the HfGa₂/GaN(10-10) contact was studied in ML-r2SCAN with HSE06 band edges (remark: this method failed a lab check), where its electron barrier equals 0.6 eV.